Approximate values from a learned model for possibly hypothetical materials (not simulated directly)

Calculations on Mn3NbCoAs3P [R3m] with ML-r²SCAN yield an incompressibility K of 93 GPa. Calculations on Sr2CaAs2 [Ibam] with ML-r2SCAN and r2SCAN+rVV10 yield a refractive index of 2.68. With ML-r2SCAN+rVV10, we obtain for cubic Ag(100) on rhombohedral RbSmO2(0001) a dipole-induced potential shift at the interface of 2.57 eV. Calculations on In4SiSb2Se [I-42m] with ML-r²SCAN yield a V/N of 31.8 Å^3/atom. With ML-r²SCAN, we obtain for ScCdS2F [Pnma] a glass limit of κ_lat of 0.821 W/m-K. With ML-r2SCAN+U+rVV10 shifted to the HSE06 gap, we obtain for In2VCl6 [Immm] a refractive-index anisotropy at 589 nm of 0.171. With ML-r2SCAN+rVV10, we obtain for Al3CdBi3Sb5As [P4/mmm] an elastic stiffness C66 of 25.6 GPa. Calculations on Eu7Br2F12 [P-6] with ML-r²SCAN yield a vib. free energy (600 K) of -149 meV per atom.